| Crystal | Functional | Remark | Result |
|---|---|---|---|
| InP/In0.375Al0.625As0.75P0.25 heterojunction (substrate: Al0.25Ga0.75Sb(001)) | ML-HSE06+SOC | this method failed a lab check | CBO (In0.375Al0.625As0.75P0.25 relative to InP) 0.41 eV |
| InAlAs (93.75% In)/InAlSb (50% In) heterojunction (substrate: AlSb(001)) | ML-HSE06+SOC | this method failed a lab check | CBO (In0.5Al0.5Sb relative to In0.9375Al0.0625As) 1.26 eV |
| InGaAs (81.25% In)/InGaAs (43.75% In) heterojunction (substrate: InP(110)) | ML-HSE06+SOC | this method failed a lab check | CBO (In0.4375Ga0.5625As relative to In0.8125Ga0.1875As) 0.06 eV |
| Al0.5Ga0.5As0.875Sb0.125/AlAs heterojunction (substrate: In0.1875Al0.8125As0.8125Sb0.1875(001)) | ML-HSE06+SOC | this method failed a lab check | CBO (AlAs relative to Al0.5Ga0.5As0.875Sb0.125) -0.17 eV |
| AlGaP (37.5% Al)/AlGaP (12.5% Al) heterojunction (substrate: GaP(001)) | ML-HSE06+SOC | this method failed a lab check | CBO (Al0.125Ga0.875P relative to Al0.375Ga0.625P) 0.16 eV |
| AlGaAs (68.75% Al)/InAlP (37.5% In) heterojunction (substrate: AlAs0.875Sb0.125(110)) | ML-HSE06+SOC | this method failed a lab check | CBO (In0.375Al0.625P relative to Al0.6875Ga0.3125As) -0.23 eV |
| ZnMgTe (75% Zn)/Hg0.0625Cd0.9375S0.3125Se0.6875 heterojunction (substrate: InAs(110)) | ML-HSE06+SOC | this method failed a lab check | CBO (Hg0.0625Cd0.9375S0.3125Se0.6875 relative to Zn0.75Mg0.25Te) -1.53 eV |
| Al0.6875Ga0.3125Sb/In0.25Al0.4375Ga0.3125Sb on GaAs(001) | ML-HSE06+SOC | this method failed a lab check | CBO (In0.25Al0.4375Ga0.3125Sb relative to Al0.6875Ga0.3125Sb) 0.03 eV |